Rough figures, taken from calculations and perturbed at random

We ran approximate HSE06 hybrid DFT on In on Hf's site next to Ti on Hf's site in monoclinic HfO2 (P21/c) and found that its E_bind (isolated defects minus complex) for In_Hf[0] + Ti_Hf[0] → (In_Hf-Ti_Hf)[0] is 0.09 eV.